Machine-learning estimates for real and hypothetical materials

Ta$_2$BaO$_6$ (space group C222$_1$) by ML-DFT-r2SCAN => mean lattice thermal conductivity with one isotope of each element at 300 K by the Boltzmann equation in r2SCAN 2.35 W/(m K)